Machine-learning estimates, not calculations

We ran ML-predicted r²SCAN+rVV10 on hexagonal Pd₂Ge (112̄1) deposited on chalcopyrite AgAlTe₂ (110) (remark: this method failed a lab check: work of separation) and found that its work of interfacial separation is 1.1 J/m^2.
We ran ML-predicted r²SCAN+rVV10 on face-centered cubic Al (100) deposited on orthorhombic OsP₂ (101) (remark: this method failed a lab check: work of separation) and found that its work of interfacial separation is 2.5 J/m^2.
We ran ML-predicted r²SCAN+rVV10 on L12-ordered CuAu₃ (100) deposited on hexagonal WSe₂ (0001) (remark: this method failed a lab check: work of separation) and found that its work of interfacial separation is 0.9 J/m^2.
When tetragonal SnO (001) deposited on matlockite-type NdOCl (001) is calculated with ML-predicted r²SCAN+rVV10, the work of interfacial separation is 0.2 J/m^2.
We ran ML-predicted r²SCAN+rVV10 on hexagonal Ta₄AlC₃ (0001) deposited on TiAl3-type NbGa₃ (101) and found that its work of interfacial separation is 4 J/m^2.
When D03 LaMg₃ (110) deposited on body-centered cubic Li (110) is calculated with ML-predicted r²SCAN+rVV10, the work of interfacial separation is 1.3 J/m^2.
We ran ML-predicted r²SCAN+rVV10 on rock-salt ThGe (100) deposited on trigonal CaO₂H₂ (0001) (remark: this method failed a lab check: work of separation) and found that its work of interfacial separation is 0.6 J/m^2.
When orthorhombic WTe₂ (001) deposited on cubic Nb₃Ge (111) is calculated with ML-predicted r²SCAN+rVV10, the work of interfacial separation is 1.9 J/m^2.
We ran ML-predicted r²SCAN+rVV10 on Pm-3m ScPd3(100) on P6/mmm VB2(10-12) and found that its work of interfacial separation is 3.8 J/m^2.
We ran ML-predicted r²SCAN+rVV10 on tetragonal PtS (112) deposited on hexagonal MnTe (101̄2) and found that its work of interfacial separation is 1.2 J/m^2.
We ran ML-predicted r²SCAN+rVV10 on hexagonal TiB₂ (0001) deposited on cubic Laves phase PrMg₂ (111) and found that its work of interfacial separation is 4.1 J/m^2.
When orthorhombic Mo₂C (010) deposited on L12 VRh₃ (110) is calculated with ML-predicted r²SCAN+rVV10, the work of interfacial separation is 4.8 J/m^2.
We ran ML-predicted r²SCAN+rVV10 on Pm-3m YMg(110) on Pmc21 AlGaN2(100) [wurtzite (11-20)] (remark: this method failed a lab check: work of separation) and found that its work of interfacial separation is 2.5 J/m^2.
We ran ML-predicted r²SCAN+rVV10 on Mn5Si3-type Ti₅Si₃ (0001) deposited on tetragonal FePt (100) and found that its work of interfacial separation is 4.5 J/m^2.
When cubic TaN (100) deposited on TiSi₂ (021) [Cmcm] is calculated with ML-predicted r²SCAN+rVV10, the work of interfacial separation is 2.2 J/m^2.
We ran ML-predicted r²SCAN+rVV10 on orthorhombic CaTiO₃ (010) deposited on cubic YN (100) and found that its work of interfacial separation is 1.4 J/m^2.
We ran ML-predicted r²SCAN+rVV10 on Pd (001) on a rutile-structured IrO₂ (101) substrate (remark: this method has passed no lab check, and failed one on pairs that react) and found that its work of separation (WoS) is 2.5 J/m^2.
We ran ML-predicted r²SCAN+rVV10 on orthorhombic Pt₂Ge₃ (100) deposited on orthorhombic HfSi (001) and found that its work of interfacial separation is 3 J/m^2.
We ran ML-predicted r²SCAN+rVV10 on hexagonal YSi₂ (101̄0) deposited on hexagonal CuScO₂ (101̄0) (remark: this method failed a lab check: work of separation) and found that its work of interfacial separation is 0.9 J/m^2.
We ran ML-predicted r²SCAN+rVV10 on cubic HoTl (110) deposited on monoclinic AlGa₃N₄ (010) [wurtzite (11-20)] (remark: this method failed a lab check: work of separation) and found that its work of interfacial separation is 1.9 J/m^2.
When orthorhombic InGaN₂ (010) [wurtzite (10-10)] deposited on tetragonal K₂HgO₂ (110) is calculated with ML-predicted r²SCAN+rVV10, the work of interfacial separation is 0.9 J/m^2.
We ran ML-predicted r²SCAN+rVV10 on orthorhombic Cu₂SnTe₃ (010) deposited on L12 Ni₃Si (110) and found that its work of interfacial separation is 2.4 J/m^2.
When P63/mmc SrAgP(10-14) on Pnma SnSe(100) is calculated with ML-predicted r²SCAN+rVV10, the work of interfacial separation is 0.7 J/m^2.
When t-ZrO₂ (100) deposited on cubic TbNiSb (110) is calculated with ML-predicted r²SCAN+rVV10, the work of interfacial separation is 1.6 J/m^2.
We ran ML-predicted r²SCAN+rVV10 on tetragonal TiAl₃ (101) deposited on cubic Na₂Se (110) (remark: this method failed a lab check: work of separation) and found that its work of interfacial separation is 0.9 J/m^2.
When orthorhombic Pd₃Te₂ (010) deposited on orthorhombic GeF₂ (100) is calculated with ML-predicted r²SCAN+rVV10 (remark: this method failed a lab check: work of separation), the work of interfacial separation is 0.6 J/m^2.
When cubic BAs (111)B deposited on trigonal AgScSe₂ (0001) is calculated with ML-predicted r²SCAN+rVV10, the work of interfacial separation is 1 J/m^2.
We ran ML-predicted r²SCAN+rVV10 on rhombohedral Bi (0001) deposited on tetragonal Nb₄O₅ (101) and found that its work of interfacial separation is 1.1 J/m^2.
When cubic NbO (110) deposited on hexagonal Ru₂B₃ (101̄0) is calculated with ML-predicted r²SCAN+rVV10, the work of interfacial separation is 3 J/m^2.
When bct In (001) deposited on rhombohedral perovskite LaCuO₃ (011̄2) is calculated with ML-predicted r²SCAN+rVV10, the work of interfacial separation is 3.4 J/m^2.
We ran ML-predicted r²SCAN+rVV10 on tetragonal Nb₅Te₄ (110) deposited on polar orthorhombic ZrO₂ (100) (remark: this method failed a lab check: work of separation) and found that its work of interfacial separation is 1.1 J/m^2.
When Pm-3m NiAl(111) on P4/mmm TiAl(001) is calculated with ML-predicted r²SCAN+rVV10, the work of interfacial separation is 4.4 J/m^2.